Surrogate-model predictions

{"formula": "CaF2", "sg": "Fm-3m", "case": "S_F + V_F complex with charge -2, fluorite-type", "xc": "ML-estimated HSE06", "migration enthalpy [eV]": 2.98}
{"formula": "NiSi", "sg": "Pnma", "case": "W migration by the vacancy mechanism, orthorhombic, on Si's site, paired with a vacancy of Si", "xc": "ML-r2SCAN", "migration barrier [eV]": 1.86}
{"formula": "YF3", "sg": "Pnma", "case": "-1 state of the interstitial As atom, orthorhombic", "xc": "ML-r2SCAN", "migration enthalpy [eV]": 0.6}
{"formula": "rutile GeO2", "case": "+2 state of interstitial Ba", "xc": "estimated r2SCAN", "diffusion barrier [eV]": 1.41}
{"formula": "4H-SiC", "case": "interstitial W atoms carrying total charge +2", "xc": "ML-estimated r2SCAN", "hopping barrier for long-range diffusion [eV]": 2.71}
{"formula": "zinc-blende CdTe", "case": "+3 state of P in interstitial configuration", "xc": "estimated HSE06", "long-range migration barrier [eV]": 1.03}
{"formula": "anatase TiO2", "case": "Ga in interstitial configuration in charge state +1", "xc": "ML-predicted HSE06", "migration barrier [eV]": 0.97}
{"formula": "AlAs", "sg": "F-43m", "case": "vacancy-mediated Cl diffusion, zinc-blende, on As's site, paired with a vacancy of As, charge -1", "xc": "ML-HSE06", "migration barrier [eV]": 2.77}
{"formula": "ZrO2", "sg": "P21/c", "case": "Na interstitial in the +1 charge state, monoclinic", "xc": "ML-predicted r2SCAN", "migration enthalpy [eV]": 2.33}
{"formula": "bulk 2H-WS2", "case": "Sb atom at an interstitial site carrying total charge 0", "xc": "ML-estimated HSE06", "hopping barrier for long-range diffusion [eV]": 0.87}
{"formula": "LiTaO3", "case": "H(i)(-1), rhombohedral", "xc": "surrogate r2SCAN", "migration energy [eV]": 0.92}
{"formula": "polar orthorhombic HfO2", "case": "-6 state of Hf-site Ba with an adjacent Hf vacancy", "xc": "estimated r2SCAN", "hopping barrier for long-range diffusion [eV]": 3.15}